Estimated by a model fitted to DFT

surrogate r2SCAN+rVV10 gives Pa-3 PdAs2(100) on Fd-3m ZnGa2O4(100) (remark: this method failed a lab check: work of separation) an ideal work of separation of 1.5 J m-2.

surrogate r2SCAN+rVV10 gives orthorhombic Co₂Si (101) on an orthorhombic BeSiN₂ (010) substrate (remark: this method failed a lab check: work of separation) an ideal work of separation of 2.7 J m-2.

surrogate r2SCAN+rVV10 gives orthorhombic VB (001) on a monoclinic Ni₃Sn₄ (001) substrate an ideal work of separation of 3.2 J m-2.

surrogate r2SCAN+rVV10 predicts that Fm-3m Ag(110) on P4/mmm NbRu(101) has an ideal work of separation of 2.6 J m-2.